Formula; Space group; Method; N(EF) [per eV per atom]
CaLaAlFe3Si4; P3m1, trigonal; ML-r2SCAN; 0.452
Sr11Au4In9; Cmmm, orthorhombic; ML-r2SCAN; 0.478
Ta2MnCuC; P4/mmm, tetragonal; ML-r2SCAN; 0.453
Sc2Zr3N4; P-3m1, trigonal; ML-r2SCAN; 0.331
Ti2TeNi; P-3m1, trigonal; ML-r2SCAN; 0.72
Cr3FeB4; Pmm2, orthorhombic; ML-r2SCAN; 0.450
Sc5Fe2Ir; I4/mcm, tetragonal; ML-r2SCAN; 0.85
Y8Al12In5Sb25; P4/mmm, tetragonal; ML-r2SCAN; 0.175